Estimated by a model fitted to DFT

Calculations on Fm-3m HoAs(100) on F-43m GaAs(100) with surrogate r2SCAN+rVV10 (remark: this method failed a lab check: work of separation) yield an ideal work of separation (W_sep) of 1.2 J/m2.